Estimates, from a fitted model

Columns: ML-estimated energy gap [eV]; ML-estimated volume per atom V₀ [Å³ per atom]; ML-estimated melting temperature [kelvins]; ML-estimated Debye temperature [K]
Rb$_2$SnBr$_{2.7}$Cl$_{3.3}$: 3.39 31.2 769 139
Al$_3$Mg$_2$Cu$_3$Se$_8$: 2.77 22.6 1336 258
Yb$_{1.7}$Tm$_{0.3}$CrFeO$_6$ (space group Pnma): 1.92 11.14 2070 467
SrSi$_2$S$_5$: 4.09 23.2 1183 302
KYTl2Se3: 1.77 30.1 1175 166
InCl$_3$: 5.10 26.5 681 166
NbPO: 1.05 13.23 1823 516
CdNa$_2$GeS$_4$: 2.93 23.9 1098 236
Be$_{0.91}$Cd$_{0.09}$Te: 2.79 23.0 1607 300
RbBaH3: 4.33 22.8 949 218
Co$_{0.64}$Ni$_{0.36}$TiO$_3$: 2.22 10.31 1758 568
LaSrMn0.5Ni0.5O4: 1.88 13.18 1918 412
K2Zn(SiS3)2: 3.81 24.2 1024 257
Bi$_3$Te$_6$Ga: 0.25 32.2 831 152
CoSb$_{2.88}$Pd$_{0.12}$: 0.19 22.3 1123 301
RuBaO$_4$: 1.32 16.68 1369 241
Tl$_{0.8}$Cd$_{1.2}$Mn$_2$O$_7$: 1.54 11.80 1306 377
BaSiAg$_2$S$_4$: 2.40 22.8 1276 223
MnPr$_2$O$_4$: 2.69 14.03 1973 385
Ba$_{0.4}$Sr$_{3.6}$Hf$_3$O$_{10}$ (space group I4/mmm): 5.67 14.39 2647 469
Tm$_{0.8}$Ho$_{1.2}$O$_3$: 5.42 14.45 2554 392
K$_2$Si$_2$Cd$_3$Se$_8$: 2.56 28.0 1024 177
Zn$_{0.68}$Hg$_{0.32}$Se: 1.26 24.2 1371 214
Cd$_3$B$_{50}$N$_8$: 2.24 7.86 2108 1029